Machine-learning estimates, not calculations

According to estimated r2SCAN+rVV10, Cu(001)/layered boron nitride-structured BN(0001) (remark: this method failed its lab check) has an interfacial cleavage energy of 0.44 J m⁻².
According to estimated r2SCAN+rVV10, hexagonal Zr(0001) covered by orthorhombic perovskite SrNbO$_3$(010) has a work of separation (WoS) of 2.95 J m⁻².
According to estimated r2SCAN+rVV10, cubic HfRu(100) covered by cubic ScPt(110) has a work of separation (WoS) of 3.99 J m⁻².
According to estimated r2SCAN+rVV10, rhombohedral YOF(0001) covered by orthorhombic CuTe(001) (remark: this method failed a lab check: work of separation) has a work of separation (WoS) of 0.29 J m⁻².
According to estimated r2SCAN+rVV10, cubic Laves phase PrMg$_2$(100) covered by monoclinic Co$_2$Al$_9$(001) has a work of separation (WoS) of 2.72 J m⁻².
At the estimated r2SCAN+rVV10 level, P6222 TaGe2(10-10) on Fm-3m Co2MnGa(110) shows a work of separation (WoS) of 3.31 J m⁻².
At the estimated r2SCAN+rVV10 level, monoclinic NbSe$_3$(001) covered by cubic Nb$_3$Pt(110) shows a work of separation (WoS) of 3.29 J m⁻².
According to estimated r2SCAN+rVV10, cubic ZrRh$_3$(110) covered by B1 ThSe(100) has a work of separation (WoS) of 3.4 J m⁻².